Estimates for ideal, clean interfaces

crystal & functional & remark & work of separation [J/m²] \\
\hline
BaNbO$_3$(110) on a TaP(101) substrate & ML-estimated r2SCAN+rVV10 & - & 1.4 \\
Cr$_3$C$_2$(100) on a NiAl(110) substrate & ML-estimated r2SCAN+rVV10 & - & 3.7 \\
Pm-3m CoAl(110) on R-3m Bi(01-12) & ML-estimated r2SCAN+rVV10 & - & 1.8 \\
V$_2$C(010) on an ε-GaSe(0001) substrate & ML-estimated r2SCAN+rVV10 & this method failed a lab check: work of separation & 1.2 \\
P63/mmc Co(10-10) on P63/mmc Zr(10-10) & ML-estimated r2SCAN+rVV10 & - & 4.1 \\
Ti$_5$Se$_4$(100) on a cubic C(110) substrate & ML-estimated r2SCAN+rVV10 & this method failed a lab check: work of separation & 2.9 \\
P41212 TeO2(101) on Pmn21 Te2SO7(010) & ML-estimated r2SCAN+rVV10 & - & 0.2 \\
Pt(100) on a La$_2$Sn$_2$O$_7$(100) substrate & ML-estimated r2SCAN+rVV10 & this method failed a lab check: work of separation & 1.4 \\
Sn(110) on a NbIr$_3$(110) substrate & ML-estimated r2SCAN+rVV10 & - & 3.7 \\
Pd(111) on an YNi$_2$(111) substrate & ML-estimated r2SCAN+rVV10 & - & 4.1 \\
TiC(100) on a Rb$_2$S$_5$(001) substrate & ML-estimated r2SCAN+rVV10 & this method failed a lab check: work of separation & 0.6 \\
TlCl(110) on a BAsO$_4$(100) substrate & ML-estimated r2SCAN+rVV10 & - & 0.2 \\
MoO$_3$(100)–Cu$_3$Au(111) interface & ML-estimated r2SCAN+rVV10 & this method failed a lab check: a work of adhesion's change between two substrates & 0.8 \\
AuBr(001) on a hexagonal BN(0001) substrate & ML-estimated r2SCAN+rVV10 & - & 0.2 \\
NbIr(101) on a SrNbO$_3$(010) substrate & ML-estimated r2SCAN+rVV10 & - & 2.7 \\
brookite-structured TiO$_2$(001)–Ir(001) interface & ML-estimated r2SCAN+rVV10 & this method failed a lab check: a work of adhesion's change between two substrates & 1.4 \\
InGaAs$_2$(100) [zincblende (110)] on a CuAlS$_2$(110) substrate & ML-estimated r2SCAN+rVV10 & - & 0.6 \\
RbAlF$_4$(100) on an AlN(10$\bar{1}$0) substrate & ML-estimated r2SCAN+rVV10 & - & 1.2 \\
Pt$_3$Ge(101) on a GaS(0001) substrate & ML-estimated r2SCAN+rVV10 & this method failed a lab check: work of separation & 0.6 \\
Hf$_2$Te(100) on a Hf(10$\bar{1}$1) substrate & ML-estimated r2SCAN+rVV10 & - & 2.7 \\
Ca(100) on a hexagonal Co(0001) substrate & ML-estimated r2SCAN+rVV10 & - & 2.5 \\
Im-3m Ta(110) on Fm-3m HgPo(110) & ML-estimated r2SCAN+rVV10 & - & 2.6 \\
hexagonal CdSe(10$\bar{1}$0) on a PbS(111) substrate & ML-estimated r2SCAN+rVV10 & - & 0.6 \\
CoGa(110) on a cubic GeTe(111) substrate & ML-estimated r2SCAN+rVV10 & this method failed a lab check: work of separation & 1.5 \\
Fm-3m Pt(100) on R-3m NaInSe2(10-14) & ML-estimated r2SCAN+rVV10 & this method failed a lab check: work of separation & 1.8 \\
Nb$_3$Se$_4$(10$\bar{1}$0) on a Ta$_3$Al$_2$C(100) substrate & ML-estimated r2SCAN+rVV10 & - & 2.3 \\
P-3m1 CaMg2Sb2(0001) on Fd-3m Si(110) & ML-estimated r2SCAN+rVV10 & - & 1.1 \\
MgCO$_3$(10$\bar{1}$4)–Rh(111) interface & ML-estimated r2SCAN+rVV10 & this method failed a lab check: a work of adhesion's change between two substrates & 0.6 \\
RbYS$_2$(10$\bar{1}$1) on an AlN(10$\bar{1}$0) substrate & ML-estimated r2SCAN+rVV10 & - & 0.6 \\
BAs(110) on a Li$_2$Se(110) substrate & ML-estimated r2SCAN+rVV10 & - & 0.4 \\
Hf$_2$S(10$\bar{1}$2) on a Nd$_2$O$_3$(0001) substrate & ML-estimated r2SCAN+rVV10 & this method failed a lab check: work of separation & 1.9 \\
Bi$_2$Ir$_2$O$_7$(100) on a CsAuCl$_3$(001) substrate & ML-estimated r2SCAN+rVV10 & this method failed a lab check: work of separation & 0.4 \\